Estimated by a model fitted to DFT

With ML-r2SCAN+rVV10, we obtain for the Sc3InN (110)/BaF2 (110) interface (remark: this method failed a lab check: work of separation) a work of separation of 1.63 J m-2.
With ML-r2SCAN+rVV10, we obtain for the Si3Ge (110) [diamond structure (100)]/GaAs (100) interface a work of separation of 3.06 J m-2.
With ML-r2SCAN+rVV10, we obtain for the BeAl2O4 (100)/tetragonal GeO2 (101) interface a work of separation of 2.63 J m-2.
With ML-r2SCAN+rVV10, we obtain for P63/mmc NiAs(10-11) on P-3m1 PtS2(0001) (remark: this method failed a lab check: work of separation) a work of separation of 1.04 J m-2.